According to ML-r2SCAN, Sr3CaTi2Pt2O12 (space group I4/m) has a formation energy of -2.6 eV per atom.
According to ML-r²SCAN+rVV10, SrPa2S6 (space group P-31m) has a formation energy of -1.9 eV per atom.
According to ML-r2SCAN, LiBa2IrO6 (space group Fm-3m) has a formation energy of -2.0 eV per atom.
According to ML-HSE06+D3, C14H14N4O2 (space group P-1) has a formation energy of -0.1 eV per atom.